Calculated results with some random noise added

- aluminium nitride, B(Al)–Be(Al) complex: approximate HSE06 (remark: the host may rearrange around B_Al–Be_Al(+1)) binding energy of the complex (positive means attraction) for B(Al) (q = +1) + Be(Al) (q = 0) ⇌ (B(Al)–Be(Al)) (q = +1) 0.27 eV
- ordered Hf₀.₅Zr₀.₅O₂ (Pc), W(Hf)–V(Hf) complex, alloy in an ordered configuration: approximate HSE06 (remark: the host may rearrange around W_Hf–v_Hf(+1); W_Hf–v_Hf can rearrange into a lower defect; the host may rearrange around v_Hf(-1); v_Hf can rearrange into a lower defect; a level of W_Hf–v_Hf may be missing) binding energy of the complex (positive means attraction) for W(Hf) (q = +2) + V(Hf) (q = -1) ⇌ (W(Hf)–V(Hf)) (q = +1) 0.63 eV
- 3C-carborundum, V(C)–V(C) complex: approximate HSE06 binding energy of the complex (positive means attraction) for neutral pair from neutral constituents 1.7 eV
- indium monophosphide, C(P)–V(In) complex: approximate HSE06 (remark: C_P–v_In(0) can rearrange into a lower defect; C_P–v_In can rearrange into a lower defect; v_In can rearrange into a lower defect) binding energy of the complex (positive means attraction) for EF = Ev + Eg/2 0.62 eV
- monoclinic ZrO2 (P21/c), Ge on Zr's site next to N on O's site: approximate HSE06 binding energy of the complex (positive means attraction) for Ge(Zr) (q = 0) + N(O) (q = -1) ⇌ (Ge(Zr)–N(O)) (q = -1) 0.56 eV
- red copper oxide (Pn-3m), N(O)–N(O) complex: approximate HSE06 binding energy of the complex (positive means attraction) for N(O) (q = -1) + N(O) (q = 0) ⇌ (N(O)–N(O)) (q = -1) 0.01 eV
- germanium, P(Ge)–V(Ge) complex: approximate HSE06 binding energy of the complex (positive means attraction) for neutral pair from neutral constituents 0.9 eV
- gallium mononitride, Mg(Ga)–Hᵢ complex: approximate HSE06 binding energy of the complex (positive means attraction) for Mg(Ga) (q = -1) + Hᵢ (q = +1) ⇌ (Mg(Ga)–Hᵢ) (q = 0) 1.07 eV
- θ-aluminum(III) oxide (C2/m), F(O)–Hᵢ complex: approximate HSE06 binding energy of the complex (positive means attraction) for n-type limit, EF = Ec 0.11 eV
- zinc-blende boron monoarsenide, Si(B)–V(B) complex: approximate HSE06 binding energy of the complex (positive means attraction) for Si(B) (q = +1) + V(B) (q = 0) ⇌ (Si(B)–V(B)) (q = +1) 0.56 eV
- h-BN (P63/mmc), C on B's site next to a vacancy of N: approximate HSE06 (remark: C_B–v_N can rearrange into a lower defect) binding energy of the complex (positive means attraction) for C(B) (q = +1) + V(N) (q = +1) ⇌ (C(B)–V(N)) (q = +2) -1.2 eV
- zinc monoxide, Al(Zn)–V(O) complex: approximate HSE06 binding energy of the complex (positive means attraction) for Al(Zn) (q = +1) + V(O) (q = 0) ⇌ (Al(Zn)–V(O)) (q = +1) -1.06 eV
- bixbyite diindium trioxide (Ia-3), Mg(In)–Fᵢ complex: approximate HSE06 (remark: Mg_In–F_i(0) can rearrange into a lower defect; Mg_In–F_i can rearrange into a lower defect; F_i can rearrange into a lower defect) binding energy of the complex (positive means attraction) for Mg(In) (q = 0) + Fᵢ (q = 0) ⇌ (Mg(In)–Fᵢ) (q = 0) 0.38 eV
- alpha-quartz silicon(IV) oxide, V(O)–V(Si) complex: approximate HSE06 (remark: v_O–v_Si(-2) may not be converged; the host may rearrange around v_Si(-2)) binding energy of the complex (positive means attraction) for V(O) (q = 0) + V(Si) (q = -2) ⇌ (V(O)–V(Si)) (q = -2) 6 eV
- C-type yttrium sesquioxide, N(O)–V(O) complex: approximate HSE06 binding energy of the complex (positive means attraction) for n-type limit, EF = Ec -0.49 eV
- monoclinic HfO2 (P21/c), In on Hf's site next to Mg on Hf's site: approximate HSE06 (remark: the host may rearrange around In_Hf–Mg_Hf(+2); the host may rearrange around In_Hf(+1); the host may rearrange around Mg_Hf(+1)) binding energy of the complex (positive means attraction) for In(Hf) (q = +1) + Mg(Hf) (q = +1) ⇌ (In(Hf)–Mg(Hf)) (q = +2) 0.88 eV
- magnesium monoxide, Ga(Mg)–Na(Mg) complex: approximate HSE06 binding energy of the complex (positive means attraction) for EF = Ev + Eg/2 -0.03 eV
- gallium monophosphide, Si(Ga)–Te(P) complex: approximate HSE06 binding energy of the complex (positive means attraction) for Si(Ga) (q = +1) + Te(P) (q = +1) ⇌ (Si(Ga)–Te(P)) (q = +2) -0.69 eV
- elemental silicon, Au(Si)–Oᵢ complex: approximate HSE06 binding energy of the complex (positive means attraction) for Au(Si) (q = +1) + Oᵢ (q = 0) ⇌ (Au(Si)–Oᵢ) (q = +1) 0.76 eV
- zinc-blende Si₀.₅Ge₀.₅, B(Si)–Sn(Ge) complex, alloy in an ordered configuration: approximate HSE06 (remark: B_Si–Sn_Ge(-1) can rearrange into a lower defect; B_Si(-1) can rearrange into a lower defect; Sn_Ge(0) can rearrange into a lower defect) binding energy of the complex (positive means attraction) for EF = Ev + Eg/2 0.16 eV
- cubic diamond (carbon), Ge(C)–Cᵢ complex: approximate HSE06 binding energy of the complex (positive means attraction) for p-type limit, EF = Ev 1.43 eV
- monoclinic gallium sesquioxide, C(O)–Ti(Ga) complex: approximate HSE06 binding energy of the complex (positive means attraction) for C(O) (q = 0) + Ti(Ga) (q = +1) ⇌ (C(O)–Ti(Ga)) (q = +1) 0.48 eV
- CuAu-I ordered In₀.₅Ga₀.₅As, Be(Ga)–S(As) complex, alloy in an ordered configuration: approximate HSE06 binding energy of the complex (positive means attraction) for n-type limit, EF = Ec 0.25 eV
- zircon-type hafnium(IV) silicate, Si(Hf)–Hᵢ complex: approximate HSE06 (remark: some electrons of Si_Hf–H_i(-3) may be the host's own) binding energy of the complex (positive means attraction) for Si(Hf) (q = -2) + Hᵢ (q = -1) ⇌ (Si(Hf)–Hᵢ) (q = -3) -0.52 eV